Q: What does ML-DFT-r2SCAN give for Na2O3Re (No. 193) (remark: without LO-TO splitting)?
A: The ω_max(Γ) is 868 1/cm.

Task: estimate the ML-DFT-r2SCAN result for Ba2NbO4TeTl (No. 140) (remark: without LO-TO splitting).
Answer: ω_max(Γ) 805 1/cm

Q: What does ML-r2SCAN+rVV10 give for Se5TeW3 (No. 160) (remark: without LO-TO splitting)?
A: The ω_max(Γ) is 311 1/cm.

Task: estimate the ML-DFT-r2SCAN result for OPrSbZn (No. 129) (remark: without LO-TO splitting).
Answer: ω_max(Γ) 427 1/cm

Q: What does ML-DFT-r2SCAN give for Na6O5Pb (No. 107) (remark: without LO-TO splitting)?
A: The ω_max(Γ) is 527 1/cm.

Q: What does ML-r2SCANh give for SrZr5O11 (P21/c) (remark: without LO-TO splitting)?
A: The ω_max(Γ) is 790 1/cm.

Task: estimate the ML-DFT-HSE06 result for LaN2NbO4SrTi (No. 4) (remark: without LO-TO splitting).
Answer: ω_max(Γ) 937 1/cm

Q: What does ML-DFT-r2SCAN give for Al14Mg5P24Si5 (No. 1) (remark: without LO-TO splitting)?
A: The ω_max(Γ) is 496 1/cm.

Task: estimate the ML-PBE0 result for O7Sc2Zr2 (No. 59) (remark: without LO-TO splitting).
Answer: ω_max(Γ) 788 1/cm

Q: What does ML-DFT-r2SCAN give for B2Bi2C5Cs (No. 146) (remark: without LO-TO splitting)?
A: The ω_max(Γ) is 1662 1/cm.

Q: What does ML-r2SCAN+rVV10 give for C13H21NO2 (No. 2) (remark: without LO-TO splitting)?
A: The ω_max(Γ) is 3197 1/cm.

Task: estimate the ML-HSEsol result for BaSb2V2O9 (I4/mmm) (remark: without LO-TO splitting).
Answer: ω_max(Γ) 916 1/cm

Q: What does ML-DFT-r2SCAN give for Ag2CdSe4Si (No. 1) (remark: without LO-TO splitting)?
A: The ω_max(Γ) is 419 1/cm.

Q: What does ML-DFT-r2SCAN give for Bi4Co2GaRh3Ti5 (No. 1) (remark: without LO-TO splitting)?
A: The ω_max(Γ) is 274 1/cm.

Task: estimate the ML-r2SCAN+rVV10 result for Cs8Hg4S7Te (No. 2) (remark: without LO-TO splitting).
Answer: ω_max(Γ) 342 1/cm

Q: What does ML-r2SCAN+U give for NaVSi2O6 (C2/c) (remark: without LO-TO splitting)?
A: The ω_max(Γ) is 1073 1/cm.

Task: estimate the ML-DFT-r2SCAN result for B2FrO6Ta (No. 31) (remark: without LO-TO splitting).
Answer: ω_max(Γ) 1514 1/cm

Task: estimate the ML-DFT-r2SCAN result for InO13PSe2Ta2 (No. 141) (remark: without LO-TO splitting).
Answer: ω_max(Γ) 1109 1/cm

Q: What does ML-DFT-r2SCAN give for Sr5Fe10As6P4 (Pca21) (remark: without LO-TO splitting)?
A: The ω_max(Γ) is 363 1/cm.

Task: estimate the ML-DFT-r2SCAN result for STe3Zn4 (No. 160) (remark: without LO-TO splitting).
Answer: ω_max(Γ) 287 1/cm

Task: estimate the ML-r2SCAN+rVV10 result for CaMnO2 (No. 62) (remark: without LO-TO splitting).
Answer: ω_max(Γ) 588 1/cm

Task: estimate the ML-DFT-r2SCAN result for lanthanum hafnium oxynitride (No. 164) (remark: without LO-TO splitting).
Answer: ω_max(Γ) 729 1/cm

Task: estimate the ML-r2SCAN+U+rVV10 result for RaCa4Mn7F26 (Pna21) (remark: without LO-TO splitting).
Answer: ω_max(Γ) 523 1/cm

Q: What does ML-DFT-r2SCAN give for Al2O6SnZn (No. 148) (remark: without LO-TO splitting)?
A: The ω_max(Γ) is 742 1/cm.